Properties predicted by machine learning for real and hypothetical materials (not calculations).

Calculations on a Zr/a-ZrO₂ gate stack with ML-r²SCAN (remark: a learned potential made the glass) yield a W_sep (unrelaxed) of 4.24 J m-2.
Calculations on PtP₂O₄ (114) in I4̄, #82 with ML-r²SCAN+rVV10 yield a surface energy of 0.49 J m-2.
Calculations on 2L-TaMnTe₃ with ML-r²SCAN+rVV10 (remark: this method failed a lab check) yield an interlayer separation energy of 0.327 J m-2.
With ML-r²SCAN+rVV10 with HSE06 band edges, we obtain for the SrMg₂Sb₂ (0001) [P3̄m1]/MoS₂ (0001) [R3m] heterojunction a valence band step from MoS₂ to SrMg₂Sb₂ of 1.17 eV.
With ML-r²SCAN, we obtain for a Ta₂B/Ge (111) stack a γ_int of 1.34 J m-2.
With ML-r²SCAN with HSE06's shift, we obtain for melt-quenched amorphous HfO₂-In₂O₃-SiO₂ (molar ratio 86.9:4.7:8.4) (remark: a learned potential made the glass; this method failed a lab check) a predicted E_Tauc of 5.15 eV.
Calculations on Hf₁₁Sc₂Co₁₃ in P6̄2m, #189 with ML-GGA-PBEsol yield a rigidity modulus of 61 GPa.
With ML-r²SCAN, we obtain for melt-quenched amorphous Ni₅₆Si₃₃B₁₁ (remark: a learned potential made the glass) an energy of formation ΔE_f of -0.31 eV atom⁻¹.
Calculations on C in Ru at 700 K with ML-r²SCAN yield a free energy of solute segregation to grain boundaries of -1.06 eV.
With ML-r²SCAN, we obtain for K₆CaTe₂H₄ in P1̄, #2 a direction-averaged phonon thermal conductivity of the isotopically pure crystal at 300 K from the Boltzmann transport equation with r2SCAN of 0.87 W m⁻¹ K⁻¹.
With ML-r²SCAN, we obtain for a LuTa/a-ZrO₂ gate stack (remark: a learned potential made the glass; this method failed a lab check) an effective work function of 3.58 eV.
Calculations on melt-quenched amorphous Se₈₆Ge₁₄ with ML-HSE (remark: a learned potential made the glass) yield a predicted electronic gap not counting tail states of 2.33 eV.
With ML-r²SCAN+rVV10 with HSE06 band edges, we obtain for PdS₂ (001) [Pbca] contacted by LaRh (010) [Cmcm] (remark: this method failed a lab check) an E_c − E_F at the interface of 0.28 eV.
With an ML model of the study of a defect (r²SCAN, against HSE06's band edges), we obtain for the hydrogen interstitial in SrO in Fm3̄m, #225 (remark: further charges may be stable) a formation energy of the defect with the Fermi level at mid-gap, under growth conditions that favour it of 1.17 eV.
Calculations on 2L-Hf₃Te₂ with ML-r²SCAN+rVV10 (remark: this method failed a lab check) yield an interlayer separation energy of 0.459 J m-2.
Calculations on Y₉C in Cmcm, #63 with ML-r²SCAN yield a predicted electronic band gap of 0.00 eV.
Calculations on Pb(111) on LiTaO3(11−20) (lithium niobate structure) with ML-r²SCAN+rVV10 (remark: this method failed a lab check) yield a work of separation (WoS) of 0.40 J m-2.
Calculations on Cu₂CdGeTeSe₃ in C2, #5 (temperature: 300) with ML-r²SCAN yield a direction-averaged phonon thermal conductivity of the isotopically pure crystal at 300 K from the Boltzmann transport equation with r2SCAN of 3.7 W m⁻¹ K⁻¹.
Calculations on Ca₂MgSiO₆ in P2₁/c, #14 with ML-r²SCAN (remark: without LO-TO splitting) yield an ω_max(Γ) of 873 cm-1.
With ML-r²SCAN, we obtain for Zr₅Sc₅In₃Sn₃ in Cmc2₁, #36 an average linear thermal expansion coefficient at 300 K of 9.6 ppm/°C.
With ML-r²SCAN with HSE06 band edges, we obtain for antisite zirconium on the zinc sublattice in ZrZn(HoO₃)(OH) in Pmn2₁, #31 (remark: further charges may be stable; 4f levels left out) a charge-state transition level (0/-) referenced to the VBM of 4.32 eV.
Calculations on the (40-1) surface of V2Pd3Pt4 in C2/m with ML-r²SCAN yield a surface energy of 1.99 J m-2.
With ML-r²SCAN+rVV10, we obtain for Re (0001) deposited on rock salt-structured NaF (001) (remark: this method failed a lab check) a work of separation (WoS) of 0.40 J m-2.
Calculations on Hf2Sc4Al3N3 in C2/c with ML-r²SCAN yield an enthalpy of formation of -1.27 eV atom⁻¹.